A fitted model's guesses:

an ML model of a dielectric-dependent hybrid with spin–orbit coupling run on β-Al₀.₂₅Ga₁.₇₅O₃/β-Ga₂O₃ heterojunction (substrate: β-Al₂O₃(001)) (remark: this method failed a lab check) finished: electron barrier from β-Al₀.₂₅Ga₁.₇₅O₃ into β-Ga₂O₃ = -0.22 eV
an ML model of the study of a defect (r2SCAN, against HSE06's band edges) run on tetragonal Ba₂SnO₄ [P4₂/ncm, #138], interstitial H (remark: further charges may be stable) finished: defect formation enthalpy at mid-gap EF under the growth conditions most favourable to the defect = 0.49 eV
ML-r²SCAN run on hexagonal Hf₂FeAs₂(112̄0) surface [P6₃/mmc, #194] finished: electron work function = 4.00 eV
ML-r²SCAN run on Ni2P on BeTe(001) finished: interfacial energy = 1.09 J m-2
ML-r2SCAN+U run on orthorhombic Cr(BF₄)₂ [Imm2, #44] (remark: without LO-TO splitting) finished: maximum zone-center phonon frequency (no LO-TO splitting) = 1248 cm-1
ML-r2SCAN+rVV10 run on orthorhombic InSn₃Sb₄ [Pnma, #62], antimony–tin anti-site defect pair, charge: 0 finished: energy required to interchange two atoms on nearby lattice sites = 0.00 eV
ML-r2SCAN+D4 run on Al(SiO3)(OH) [P21/m], (100) surface finished: VBM depth below vacuum = 7.10 eV
ML-r2SCAN with HSE06 band edges run on ZrC/ZnS(001) Schottky junction (remark: this method failed a lab check) finished: electron injection barrier = 0.85 eV
ML-HSE06 with spin–orbit coupling run on In₀.₄₃₇₅Al₀.₁₈₇₅Ga₀.₃₇₅As/AlAs heterojunction (substrate: GaAs(001)) (remark: this method failed a lab check) finished: hole barrier from In₀.₄₃₇₅Al₀.₁₈₇₅Ga₀.₃₇₅As into AlAs = 0.62 eV
ML-r2SCAN+rVV10 run on a-Zr₀.₈₂Te₀.₁₈O₂ (remark: a learned potential made the glass) finished: ΔE_form = -3.18 eV per atom
ML-r2SCAN+rVV10 run on orthorhombic TiSeO₄(1 0 0) surface [Pna2₁, #33] finished: specific surface energy = 0.68 J m-2
ML-r2SCAN with HSE06's shift run on a-Hf₀.₅P₀.₄₃Mg₀.₀₇O₂.₁₄₅ (remark: a learned potential made the glass; this method failed a lab check) finished: estimated Tauc band gap = 6.16 eV
ML-HSE06 with spin–orbit coupling run on AlAs₀.₆₈₇₅Sb₀.₃₁₂₅/GaSb heterojunction (substrate: GaAs(110)) (remark: this method failed a lab check) finished: hole barrier from AlAs₀.₆₈₇₅Sb₀.₃₁₂₅ into GaSb = -1.13 eV
ML-r2SCAN+rVV10 with HSE06 band edges run on monoclinic TaSe₃(101̄)/cubic BaSnO₃(100) Schottky contact (remark: this method failed a lab check) finished: electron injection barrier = 0.94 eV
ML-r2SCAN+rVV10 run on a-Zn₀.₇₁In₀.₂₂Sn₀.₀₇O₁.₁₈ (remark: a learned potential made the glass) finished: material density = 6.06 g/cm³
ML-r²SCAN run on orthorhombic ScHfCo₆Mg₄(0 1 0) surface [Pmmm, #47] finished: specific surface energy = 1.49 J m-2
ML-r2SCAN+rVV10 with HSE06 band edges run on Al₂SiO₅(101) (andalusite structure)–Nb(110) interface finished: electron injection barrier = 2.41 eV
ML-r²SCAN run on hexagonal Sr₂Mg₂Ga₂SiPt [P6̄, #174] finished: B0 = 54 GPa
ML-r2SCAN+rVV10 with HSE06 band edges run on CuAlO₂(011̄2) (delafossite structure)–TiN(001) interface finished: electron injection barrier = 0.95 eV
ML-HSE06 on a learned potential's paths run on LuTaO4 [C2/c], O migration by the vacancy mechanism, charge: -2, path: the easiest finished: migration energy = 0.75 eV
ML-r²SCAN run on amorphous SiO₂/HfO₂ with a mixed-oxide dipole layer (75% Nd, 25% Ga) (remark: a learned potential made the glass; this method failed a lab check; the HfO2 is largely crystalline) finished: ΔVt = -0.461 V
ML-HSE06 with spin–orbit coupling run on Ge₀.₉₀₆₂₅Ga₀.₀₉₃₇₅/Al₀.₄₃₇₅Ga₀.₅₆₂₅As heterojunction (substrate: ZnSe₀.₉₃₇₅Te₀.₀₆₂₅(110)) (remark: this method failed a lab check) finished: electron barrier from Ge₀.₉₀₆₂₅Ga₀.₀₉₃₇₅ into Al₀.₄₃₇₅Ga₀.₅₆₂₅As = 0.40 eV
ML-HSE06 with spin–orbit coupling run on AlSb/InAs₀.₈₇₅Sb₀.₁₂₅ heterojunction (substrate: In₀.₇₅Al₀.₂₅As(001)) (remark: this method failed a lab check) finished: electron barrier from AlSb into InAs₀.₈₇₅Sb₀.₁₂₅ = -1.20 eV
ML-r²SCAN run on YAl2B6 [Immm], (011) surface finished: specific surface energy = 1.95 J m-2